monoclinic Ca2PtRhO6(51-1) (space group C2/m), from the bulk band edges by ML-HSE -> ionization energy 6.29 eV
tetragonal BaPr2ZnO5(101) (space group I4/mcm), from the bulk band edges by ML-r²SCAN (remark: 4f levels left out) -> ionization energy 5.15 eV
monoclinic LuZn3O9(001) (space group P21/m), from the bulk band edges by ML-r²SCAN -> ionization energy 5.81 eV
Rb2CdOF2 (space group Immm), (121) surface, from the bulk band edges by ML-r²SCAN -> ionization energy 3.30 eV
tetragonal SrFeSi2O6(310) (space group I4/m), from the bulk band edges by ML-r²SCAN+U -> ionization energy 5.24 eV
monoclinic BaAgScTe3(10-1) (space group P21/m), from the bulk band edges by ML-r²SCAN+rVV10 -> ionization energy 3.23 eV
InMoO4 (space group Cmmm), (010) surface, from the bulk band edges by ML-HSE -> ionization energy 6.50 eV
orthorhombic CaGd2O4(100) (space group Pnma), from the bulk band edges by ML-HSE -> ionization energy 5.24 eV
hexagonal Hf2N2S(10-12) (space group P63/mmc), from the bulk band edges by ML-HSE -> ionization energy 4.29 eV
Sr2OSe (space group P21/c), (010) surface, from the bulk band edges by ML-HSE -> ionization energy 4.41 eV
monoclinic BaLi3La5FeSe11(010) (space group Cc), from the bulk band edges by ML-r²SCAN -> ionization energy 4.71 eV
trigonal Hg2Ru2O7(10-10) (space group P321), from the bulk band edges by ML-r²SCAN -> ionization energy 6.27 eV
monoclinic Na2ZrS3(100) (space group C2/m), from the bulk band edges by ML-r²SCAN -> ionization energy 5.06 eV
orthorhombic Zn4O2NF(023) (space group Cmcm), from the bulk band edges by ML-HSE -> ionization energy 6.36 eV
orthorhombic Ba2MgPd3O6(010) (space group Fmmm), from the bulk band edges by ML-HSE -> ionization energy 2.70 eV
monoclinic GdNb3O9(10-2) (space group P21/m), from the bulk band edges by ML-r²SCAN -> ionization energy 7.80 eV
triclinic Ag2PbO2(001) (space group P-1), from the bulk band edges by ML-r²SCAN -> ionization energy 4.91 eV
orthorhombic GaF3(001) (space group Cmcm), from the bulk band edges by ML-HSE -> ionization energy 12.06 eV
trigonal CaMg2N2(10-11) (space group P-3m1), from the bulk band edges by ML-HSE -> ionization energy 3.45 eV
monoclinic NaOH·H2O(111) (space group C2/m), from the bulk band edges by ML-HSE -> ionization energy 6.42 eV
orthorhombic Bi2Fe4O9(100) (space group Pbam), from the bulk band edges by ML-HSE -> ionization energy 5.42 eV
rhombohedral FeMoF6(01-12) (space group R-3), from the bulk band edges by ML-r²SCAN+U -> ionization energy 7.45 eV
tetragonal ThSnO4(101) (space group I41/amd), from the bulk band edges by ML-r²SCAN -> ionization energy 6.07 eV
monoclinic Tl3SNSe2(20-1) (space group C2/m), from the bulk band edges by ML-HSE -> ionization energy 4.78 eV